# Predictions of a model fitted to DFT for materials that may not exist

CsK4Cd2GaF12(31-2) (space group C2/m) | ML-DFT (r2SCAN) | surface formation energy: 0.40 J/m^2
Mg3NiAg2(110) (space group P4/mmm) | ML-DFT (r2SCAN) | surface formation energy: 1.02 J/m^2